| Formula | Method | Remark | W_sep [J/m²] |
|---|---|---|---|
| Na (110)/Hf-terminated SrHfO₃ (010) (orthorhombic perovskite type) interface | ML-r²SCAN+rVV10 | this method failed a lab check | 0.81 |
| Ag (111)/ReB₂ (101̄0) (rhenium diboride type) interface | ML-r²SCAN+rVV10 | this method failed a lab check | 2.74 |
| Au(111) on LaInO3(010) (orthorhombic perovskite structure) | ML-r²SCAN+rVV10 | this method failed a lab check | 1.47 |
| Ru (0001)/TaN-terminated Ta₂N (1̄21̄1) (ε-Fe2N type) interface | ML-r²SCAN+rVV10 | this method failed a lab check | 4.96 |
| Cd (0001)/WO₃ (010) (monoclinic tungsten trioxide type) interface | ML-r²SCAN+rVV10 | this method failed a lab check | 0.58 |
| Tl (0001)/YOF (0001) (rhombohedral oxyfluoride type) interface | ML-r²SCAN+rVV10 | this method failed a lab check | 0.32 |
| Pt (111)/Ta₂Si (112) (CuAl2 type) interface | ML-r²SCAN+rVV10 | this method failed a lab check | 5.19 |
| Cu (111)/YPO₄ (100) (zircon type) interface | ML-r²SCAN+rVV10 | this method failed a lab check | 0.73 |
| Pt (111)/Ti-terminated Ti₂AlN (0001) (211 MAX type) interface | ML-r²SCAN+rVV10 | this method failed a lab check | 6.29 |
| RuAl (110)/Al₂SiO₅ (001) (andalusite type) interface | ML-r²SCAN+rVV10 | this method failed a lab check | 1.04 |
| Ru(0001) on MgF2(100) (rutile structure) | ML-r²SCAN+rVV10 | this method failed a lab check | 0.50 |
| Tl(0001) on GeO2(110) (rutile structure) | ML-r²SCAN+rVV10 | this method failed a lab check | 0.93 |
| CuZn(110) on ZrO2(001) (tetragonal zirconia structure) | ML-r²SCAN+rVV10 | this method failed a lab check | 0.77 |
| Pd (001)/Ta-terminated Ta₂N (101̄1) (ε-Fe2N type) interface | ML-r²SCAN+rVV10 | this method failed a lab check | 5.42 |
| TiN (001)/Ni₂B (101) (CuAl2 type) interface | ML-r²SCAN+rVV10 | this method failed a lab check | 2.65 |
| Al₃Sc (111)/ZrO₂ (111) (baddeleyite structure) interface | ML-r²SCAN+rVV10 | this method failed a lab check | 1.16 |